This document contains no calculations or measurements, only machine-learned estimates of what each named method would give. Some random noise has been added.

For CrGe (FeSi type) on Si(111) with one O atom in an interstitial position at the interface (remark: an idealized interface), the surrogate r2SCAN dopant segregation energy (positive if the dopant prefers the semiconductor interior to every interface site) is about 0.1 eV.
The short answer is that the surrogate r2SCAN segregation energy for an interface between Ti3Cu4 (relaxed from COD 1525233) and SiGe(001) containing one Mn atom in an interstitial position (remark: an idealized interface) is -2.19 eV.
The surrogate r2SCAN number for the best-site segregation energy of substitutional Al placed at the Pt3Sn (relaxed from COD 1523555)-on-Si(001) interface (remark: an idealized interface) is -2.04 eV.
With surrogate r2SCAN, the interface segregation energy (lowest-energy interface site minus semiconductor bulk site) for a single O interstitial located at the Si(111)/ScIr (relaxed from COD 1537629) boundary (remark: an idealized interface) is -1.07 eV.
Property: interface segregation energy (lowest-energy interface site minus semiconductor bulk site); system: a single Co interstitial located at the Si(111)/Zr boundary (remark: an idealized interface); surrogate r2SCAN value: -2.0 eV.
The predicted dopant segregation energy for Hf at an interstitial site in the interfacial region of Ca/Si(110) (remark: an idealized interface), using surrogate r2SCAN, is -2.27 eV.
Using surrogate r2SCAN, we find that the segregation energy (energy change on moving the dopant from inside the semiconductor to its most stable interface site) for the Fe interstitial at the interface that SiGe(110) forms with CoSi (FeSi type) (remark: an idealized interface) is -3.17 eV.
For TiAl2 (relaxed from COD 1528043) on Ge(001) with C substituting for Ge at the interface (remark: an idealized interface), the surrogate r2SCAN segregation energy per dopant atom is -1.8 eV.
The value we adopt for the surrogate r2SCAN solute segregation energy (energy with the dopant at its preferred interface site less that with it in the semiconductor) of Sb substituting for Si in the interfacial region of K/Si(001) (remark: an idealized interface) is -1.81 eV.
Our surrogate r2SCAN estimate of the interface segregation energy (referenced to the dopant inside the semiconductor, negative if the best interface site attracts it) for an interface between TiNi3 and Si(111) containing substitutional Ga (remark: an idealized interface) is -0.7 eV.
In the surrogate r2SCAN description of the Zn_Si substitutional defect at an interface site in the amorphous Y2O3/SiGe(001) stack (remark: an idealized interface; a learned potential made the glass), the dopant segregation energy (positive if the dopant prefers the semiconductor interior to every interface site) is -1.2 eV.
At the surrogate r2SCAN level, the solute segregation energy (energy with the dopant at its preferred interface site less that with it in the semiconductor) for a single Sc interstitial at the plane of contact between ZrGe (FeB type) and Ge(001) (remark: an idealized interface) is -2.3 eV.
Density functional theory with surrogate r2SCAN puts the dopant segregation energy for one W atom in an interstitial position in the interfacial region of Hf5Ge3 (Mn5Si3 type)/Si(111) (remark: an idealized interface) at -2.82 eV.
The interface segregation energy (referenced to the dopant inside the semiconductor, negative if the best interface site attracts it) obtained with surrogate r2SCAN for a single Ti interstitial at the interface of Ca on Si(110) (remark: an idealized interface) is about -0.9 eV.
Entry for the RhSi (FeSi type)/Si(110) interface with substitutional As on the Si site (remark: an idealized interface): surrogate r2SCAN segregation energy (final minus initial energy as the dopant leaves the semiconductor interior for the best interface site) = about -0.5 eV.
